| Compound | Space group | Case | Functional | E_surf [J/m2] |
|---|---|---|---|---|
| Cs3AuPb4 intermetallic | Pmmn | (001) slab | ML-r²SCAN | 0.15 |